Rough figures, taken from calculations and perturbed at random.

Modelling Al migration by the interstitial mechanism in ZrO2 (P21/c, monoclinic, charge +3) with approximate r2SCAN, one finds that the energy barrier for migration within the (1 0 0) plane is about 2.3 eV.
The approximate HSE06 energy barrier for three-dimensional migration for Te-vacancy-assisted migration of Te-site Cl in CdTe (q=+1) (remark: The lowest form's or the saddle's largest moves, in the smaller cell and then in HSE06, add up to over 0.8 Å, so HSE06's value is less sure) is about 1.51 eV.
The table lists the approximate HSE06 energy barrier for migration within the (0 0 1) plane for F_i diffusion in MoS2 (#194, bulk 2H, q=-1) (remark: r2SCAN's barrier changed by -0.11 eV from the smaller supercell to the larger, so it may not be converged in the cell's size) as 0.9 eV.
In the case of Al_i diffusion in Ge (q=+1), the energy barrier for three-dimensional migration from approximate HSE06 is about 1.35 eV.
Using approximate HSE06, we find that the energy barrier for migration within the (0 0 1) plane for O-vacancy-assisted migration of O-site S in La2O3 (#164, hexagonal, q=+2) is 1.72 eV.
Based on approximate HSE06, the E_mig along [0 0 1] for Cu_i diffusion in HfSiO4 (#141, zircon-type, q=+2, unpaired electrons: 1) is estimated at 0.22 eV.
Going by approximate r2SCAN, the energy barrier for migration within the (0 0 1) plane for Be-vacancy-assisted migration of Be-site Ga in BeO (#186, wurtzite, q=-1) should be 1.46 eV.
The approximate HSE06 functional places the energy barrier for migration within the (0 0 1) plane for Mg_i diffusion in WSe2 (#194, bulk 2H, q=+2) at 0.21 eV.
We consider Zr migration by the interstitial mechanism in HfO2 (P21/c, monoclinic, charge +4), for which the approximate r2SCAN E_mig along [1 0 0] is 2.7 eV.
At the approximate HSE06 level, the energy barrier for migration within the (0 0 1) plane for O-vacancy-assisted migration of O-site S in BeO (#186, wurtzite, q=+2) is 2.2 eV.
Going by approximate HSE06, the energy barrier for three-dimensional migration for Sn_i diffusion in Sc2O3 (#206, bixbyite, q=0) should be about 2.27 eV.
The approximate HSE06 number for the energy barrier for three-dimensional migration of Sn migration by the interstitial mechanism in AlAs (F-43m, zinc-blende, charge 0) is 0.60 eV.
For W_i diffusion in Al2O3 (#12, θ-phase, q=+2, unpaired electrons: 2), the E_mig along [0 1 0] at the approximate r2SCAN level of theory is 0.9 eV.
The approximate HSE06 value of the E_mig along [1 0 0] for Ar_i diffusion in HfO2 (#29, polar orthorhombic, q=0) is about 1.25 eV.
Approximate r2SCAN predicts the energy barrier for three-dimensional migration for Sb_i diffusion in Sc2O3 (#206, bixbyite, q=+1) to be about 2.32 eV.
